Surrogate-model predictions (not first-principles results)

| formula | symmetry | functional | result |
|---|---|---|---|
| barium silver niobium oxide (Ba₃AgNb₂O₉) | Pm, No. 6 | ML-r2SCAN | hole mass 1.48 m_e |
| La5H6O7U | P21 | ML-r2SCAN+rVV10 | hole mass 23.2 m_e |
| Pa₄Pu₆Sr₅Rb₁₀O₃₅ | P1̄, No. 2 | ML-r2SCAN | hole mass 13.8 m_e |
| LiTaTeO6 | P-31c | ML-r2SCAN | hole mass 4.3 m_e |
| Be₂SrBaP₂F₂ | P4/nmm, No. 129 | ML-r2SCAN | hole mass 0.61 m_e |
| RuLiH₂F₄ | P4̄2₁m, No. 113 | ML-r2SCAN+rVV10 | hole mass 25.0 m_e |
| Co₆Mn₅Ti₆Ba₃O₃₂ | P4̄, No. 81 | ML-r2SCAN+U | hole mass 8.5 m_e |
| Cl₂SI₆ | C2/c, No. 15 | ML-HSE06 with spin-orbit coupling where it matters, averaged at 300 K, over all directions | mean hole mass in HSE06 1.62 mₑ |
| HfCsPSe₅ | P1̄, No. 2 | ML-r2SCAN+rVV10 | hole mass 2.02 m_e |
| K2RbGe3At9 | R3m | ML-r2SCAN+rVV10 | hole mass 0.214 m_e |
| Na₄Te₃I₉Br₄ | P1, No. 1 | ML-r2SCAN+rVV10 | hole mass 2.77 m_e |
| cerium silver sulfide (CeAg₂S₃) | Cmmm, No. 65 | ML-r2SCAN | hole mass 0.79 m_e |
| LaSiBO5 | P31 | ML-r2SCAN | hole mass 2.76 m_e |
| magnesium hafnium oxide (Mg₂Hf₅O₁₂) | P1, No. 1 | ML-r2SCAN | hole mass 5.4 m_e |
| C₁₃H₉SnN₄O₄ | P1̄, No. 2 | ML-r2SCAN+rVV10 | hole mass 8.7 m_e |
| Mg₆BaSi₂As₂ | R3̄m, No. 166 | ML-r2SCAN | hole mass 0.52 m_e |